Surrogate-model predictions

crystal	space group	system	method	remark	result
rock-salt MgO	-	K-on-Mg substitution immediately neighbouring the Cd-on-Mg substitution	ML-HSE06	-	binding energy (positive if they attract) (between neutral defects) 0.82 eV
zinc-blende BAs	-	V_As defect in the first coordination shell of one O atom in place of a host As atom	ML-estimated HSE06	shallow levels aren't counted	transition level for -1/-2 relative to the VBM 1.78 eV
diamond cubic Si	Fd-3m	Ag on Si's site next to Ga on Si's site	ML-estimated HSE06	-	neutral binding energy 1.33 eV
wurtzite ZnO	P63mc	Ge on the Zn sublattice adjacent to a single Cl atom replacing O	surrogate HSE06	shallow levels aren't counted	E(+3/+1) − E_VBM 1.71 eV
rutile SnO2	P42/mnm	Ge_Sn substitution paired with zirconium on the tin site	ML-HSE06	-	binding energy for all-neutral constituents 0.06 eV
α-Al2O3	-	Li_Al bound to a nearest-neighbour Al vacancy, q = -5	ML-estimated HSE06	-	migration energy 2.21 eV
4H-SiC	P63mc	P on Si's site next to a vacancy of Si	ML-estimated HSE06	-	binding energy (positive if they attract) (P_Si(+1) + v_Si(-3) → P_Si–v_Si(-2)) 1.6 eV
monoclinic HfO2	P21/c	nickel atom at an interstitial site beside a carbon interstitial	ML-estimated HSE06	shallow levels aren't counted	0/-1 thermodynamic level below the CBM 2.12 eV
zinc-blende CdTe	F-43m	Ag on Cd's site next to P on Te's site	ML-predicted HSE06	shallow levels aren't counted	(0/-1) level measured from the valence band maximum 0.58 eV
CaF2	Fm-3m	O at a site normally held by F directly beside an extra Be atom between lattice sites	estimated HSE06	shallow levels aren't counted	+1/-1 level relative to the VBM 7.78 eV
β-Si3N4	-	P on Si's site next to interstitial Fe	ML-predicted HSE06	shallow levels aren't counted	thermodynamic +1/0 level above the valence band 3.25 eV
diamond	-	extra F atom between lattice sites next to a single N interstitial	estimated HSE06	shallow levels aren't counted	(0/-1) level measured from the valence band maximum 3.03 eV